Surrogate-model predictions

We ran ML-estimated HSE06 on the Ta-Ca pair (Ta$_{Hf}$–Ca$_{Hf}$) in polar orthorhombic hafnium(IV) oxide (Pca2$_1$) and found that its pair binding energy ((Ca$_{Hf}$–Ta$_{Hf}$)$^{7-}$ formed from Ca$_{Hf}^{2-}$ + Ta$_{Hf}^{5-}$, positive means attraction) is -1.26 eV.
We ran ML-estimated HSE06 on the Y-Mo pair (Y$_{Al}$–Mo$_{Al}$) in α-aluminum(III) oxide and found that its pair binding energy (E$_F$ = E$_v$ + E$_g$/2, positive means attraction) is 0.17 eV.
We ran ML-HSE06 on the N-Zr pair (N$_{i}$–Zr$_{Si}$) in α-quartz silicon(IV) oxide (P3$_2$21) and found that its pair binding energy ((Zr$_{Si}$–N$_{i}$)$^{2+}$ formed from Zr$_{Si}^{0}$ + N$_{i}^{2+}$, positive means attraction) is 0.59 eV.
We ran surrogate HSE06 on interstitial Cu next to interstitial Li in diamond cubic Si (Fd-3m) and found that its pair binding energy ((Cu$_{i}$–Li$_{i}$)$^{+}$ formed from Cu$_{i}^{0}$ + Li$_{i}^{+}$, positive means attraction) is 0.2 eV.
When the Si-N pair (Si$_{O}$–N$_{O}$) in bixbyite diindium trioxide is calculated with ML-estimated HSE06, the pair binding energy (neutral defects, positive means attraction) is 2.29 eV.
We ran ML-estimated HSE06 on the Ni-Sb pair (Ni$_{i}$–Sb$_{C}$) in 4H-carborundum and found that its pair binding energy ((Sb$_{C}$–Ni$_{i}$)$^{+}$ formed from Sb$_{C}^{+}$ + Ni$_{i}^{0}$, positive means attraction) is 0.27 eV.